Neural-network predictions for materials that may not exist (not simulated directly)

crystal	symmetry	case	method	remark	result
FeCo4Pt5 (1 1 1)	Pmmm	-	ML-r2SCAN meta-GGA	-	specific surface energy 2.08 J m⁻²
amorphous Sc0.9Ti0.1O1.55/1L-WSe2	-	-	ML-r2SCAN with hybrid band edges	a learned potential made the glass; this method failed a lab check	conduction band discontinuity (Sc0.9Ti0.1O1.55 relative to WSe2) 1.72 eV
Cs3RbBa4As4	P1	-	ML-r2SCAN meta-GGA	without LO-TO splitting	highest Γ-point phonon frequency 152 1/cm
C14H14Br2O2Se	P-1	-	ML-r2SCAN+rVV10	-	enthalpy of formation -0.11 eV atom⁻¹
melt-quenched amorphous La19.5Zr12Al6O62.4	-	-	ML-r2SCAN+rVV10	a learned potential made the glass	ΔE_f -3.66 eV atom⁻¹
BaCdCuPO6	P21/c	-	ML-r2SCAN meta-GGA	-	m_e* 12.0 m_0
TiSnWO7 (0 0 1)	P21/c	from the bulk band edges	ML-r2SCAN+rVV10	-	IP 8.48 eV
KMn3(CO3)4	R32	-	ML-r2SCAN+U	-	plasma frequency 0.94 eV